Machine-learning estimates, not calculations

At the ML-estimated r2SCAN+rVV10 level, cubic PrCd (110) on top of cubic MgAl2O4 (110) (remark: this method failed a lab check: work of separation) shows a work of separation of 1.65 J/m².

At the ML-estimated r2SCAN+rVV10 level, orthorhombic YAlO3 (100) on top of rhombohedral NaInSe2 (01-12) shows a work of separation of 0.71 J/m².

According to ML-estimated r2SCAN+rVV10, orthorhombic PtGeSe (100) on top of tetragonal AgGaS2 (101) has a work of separation of 0.93 J/m².

According to ML-estimated r2SCAN+rVV10, cubic GeTe (100) on top of cubic CsPbF3 (100) has a work of separation of 0.31 J/m².

According to ML-estimated r2SCAN+rVV10, tetragonal K2UO4 (001) on top of cubic RbCl (100) has a work of separation of 0.23 J/m².

According to ML-estimated r2SCAN+rVV10, rhombohedral HgIn (11-20) on top of cubic ZrN (100) has a work of separation of 1.32 J/m².

At the ML-estimated r2SCAN+rVV10 level, Pt (111) in contact with Zr-terminated CaZrO3 (010) (orthorhombic perovskite type) (remark: this method failed a lab check: a work of adhesion's change between two substrates) shows a work of separation of 1.49 J/m².

According to ML-estimated r2SCAN+rVV10, TaN (10-11) [P-6m2] on top of tetragonal AgAuF4 (101) (remark: this method failed a lab check: work of separation) has a work of separation of 4.67 J/m².

According to ML-estimated r2SCAN+rVV10, cubic Pt (110) on top of trigonal CaCd2P2 (10-11) (remark: this method failed a lab check: work of separation) has a work of separation of 2.95 J/m².

At the ML-estimated r2SCAN+rVV10 level, cubic Al (111) on top of cubic Ca (100) shows a work of separation of 1.48 J/m².

According to ML-estimated r2SCAN+rVV10, hexagonal Re (10-10) on top of orthorhombic Fe3Al2Si4 (021) has a work of separation of 4.74 J/m².

According to ML-estimated r2SCAN+rVV10, orthorhombic Hf3AlN (001) on top of orthorhombic BiTaO4 (010) (remark: this method failed a lab check: work of separation) has a work of separation of 1.96 J/m².

According to ML-estimated r2SCAN+rVV10, tetragonal La2O2Te (103) on top of cubic CdS (110) has a work of separation of 0.68 J/m².

At the ML-estimated r2SCAN+rVV10 level, cubic Cu (111) on top of cubic Li3Sb (110) (remark: this method failed a lab check: work of separation) shows a work of separation of 1.68 J/m².

At the ML-estimated r2SCAN+rVV10 level, hexagonal Ta3AlC2 (0001) on top of hexagonal Ru (10-10) shows a work of separation of 6.23 J/m².

According to ML-estimated r2SCAN+rVV10, trigonal Ta2C (0001) on top of hexagonal TaSi2 (10-10) has a work of separation of 4.41 J/m².

At the ML-estimated r2SCAN+rVV10 level, Ca (001) in contact with WO2 (100) (tugarinovite type) (remark: this method has passed no lab check, and failed one on pairs that react) shows a work of separation of 2.15 J/m².

At the ML-estimated r2SCAN+rVV10 level, Pm-3m YMg(110) on Fm-3m BaF2(111) (remark: this method failed a lab check: work of separation) shows a work of separation of 0.8 J/m².

According to ML-estimated r2SCAN+rVV10, cubic YB6 (110) on top of hexagonal LaGa2 (10-12) has a work of separation of 2.43 J/m².

According to ML-estimated r2SCAN+rVV10, Ccce AuSn4(010) on P-4m2 InGaSb2(001) [zincblende (100)] (remark: this method failed a lab check: work of separation) has a work of separation of 1.08 J/m².

At the ML-estimated r2SCAN+rVV10 level, cubic Pt (110) on top of orthorhombic Pd3B (001) shows a work of separation of 3.5 J/m².

According to ML-estimated r2SCAN+rVV10, orthorhombic BaPd (010) on top of cubic NdCd (100) has a work of separation of 1.22 J/m².

According to ML-estimated r2SCAN+rVV10, CoAl(110) on Ta2O5(100) (B-type pentoxide structure) (remark: this method failed a lab check: a work of adhesion's change between two substrates) has a work of separation of 1.24 J/m².

At the ML-estimated r2SCAN+rVV10 level, cubic YAg (111) on top of cubic Pd (111) shows a work of separation of 3.87 J/m².

At the ML-estimated r2SCAN+rVV10 level, cubic YPt3 (100) on top of orthorhombic BaCu2S2 (100) (remark: this method failed a lab check: work of separation) shows a work of separation of 2.44 J/m².

According to ML-estimated r2SCAN+rVV10, cubic Ir (111) on top of trigonal TiTe2 (0001) has a work of separation of 1.64 J/m².

According to ML-estimated r2SCAN+rVV10, cubic LaS (100) on top of rhombohedral CuInO2 (11-20) (remark: this method failed a lab check: work of separation) has a work of separation of 2.1 J/m².

According to ML-estimated r2SCAN+rVV10, P63/mmc Zr(10-11) on Fm-3m Ir(110) has a work of separation of 6.26 J/m².

At the ML-estimated r2SCAN+rVV10 level, rhombohedral As (0001) on top of tetragonal BaTe2 (112) (remark: this method failed a lab check: work of separation) shows a work of separation of 0.4 J/m².

According to ML-estimated r2SCAN+rVV10, hexagonal Zr5Si3 (10-10) on top of cubic LaSn3 (110) has a work of separation of 2.56 J/m².

According to ML-estimated r2SCAN+rVV10, Li (110) in contact with NbSi2 (0001) (C40 type) (remark: this method has passed no lab check, and failed one on pairs that react) has a work of separation of 2.04 J/m².

At the ML-estimated r2SCAN+rVV10 level, P4/mmm TaRu(111) on P63/mmc AlTi4N3(0001) shows a work of separation of 4.99 J/m².